Estimated by a model fitted to DFT

## zinc-blende GaP, interstitial As atom in charge state +2
ML-estimated HSE06 results
hopping barrier for long-range diffusion: 1.07 eV

## wurtzite GaN, complex of magnesium in place of one gallium atom and a missing gallium atom
surrogate HSE06 results
energy gain upon Mg_Ga(-1) + v_Ga(+1) → Mg_Ga–v_Ga(0): 0.56 eV

## orthorhombic Si2N2O, one Zr atom in place of a host Si atom paired with a single P atom replacing O at nearest-neighbour distance
surrogate HSE06 results
remark: shallow levels aren't counted
transition level above valence band (0/-1): 2.69 eV

## monoclinic HfO2 [P21/c], Al_Hf substitutional defect adjacent to substitutional Be on the Hf site
ML-predicted HSE06 results
remark: shallow levels aren't counted
-1/-3 charge-state transition energy above the VBM: 1.99 eV

## 4H-SiC, F on C's site next to Se on C's site
ML-estimated HSE06 results
binding energy (positive if they attract) (between neutral defects): 1.65 eV

## wurtzite AlN, interstitially diffusing Mn [+3]
surrogate HSE06 results
kinetic barrier to long-range diffusion: 2.23 eV

## bixbyite In2O3, Cu atom at an interstitial site beside an Y atom occupying an In site
estimated HSE06 results
neutral complex dissociation energy: 0.15 eV

## α-Al2O3 [R-3c], complex of Ga substituting for Al and P occupying one Al site at nearest-neighbour separation
estimated HSE06 results
binding energy associated with Ga_Al(-2) + P_Al(-4) → Ga_Al–P_Al(-6): -0.64 eV